{"formula": "B₃S₃F₃", "sg": "R-3c", "xc": "ML-hybrid DFT (HSE06)", "estimated band gap [eV]": 4.64}
{"formula": "C₂₀H₁₉F", "sg": "P-1", "xc": "ML-hybrid DFT (HSE06)", "estimated band gap [eV]": 3.92}
{"formula": "K2TlBiTeAs", "sg": "C2", "xc": "ML-hybrid DFT (HSE06)", "estimated band gap [eV]": 0.80}
{"formula": "Sr3Ca2Ce5Cu5S20", "sg": "P4/nmm", "xc": "ML-hybrid DFT (HSE06)", "estimated band gap [eV]": 0.19}
{"formula": "Ba₃ZnON₂", "sg": "P4/mmm", "xc": "ML-GW (G0W0@r2SCAN)", "estimated band gap [eV]": 1.37}
{"formula": "SrCdI₂Br₂", "sg": "Amm2", "xc": "ML-hybrid DFT (HSE06)", "estimated band gap [eV]": 3.58}
{"formula": "Te₅O₂N₆", "sg": "P6₃/mmc", "xc": "ML-hybrid DFT (HSE06)", "estimated band gap [eV]": 1.60}
{"formula": "NaHo₉Si₆O₂₆", "sg": "P3", "xc": "ML-hybrid DFT (HSE06)", "remark": "4f levels left out", "estimated band gap [eV]": 6.45}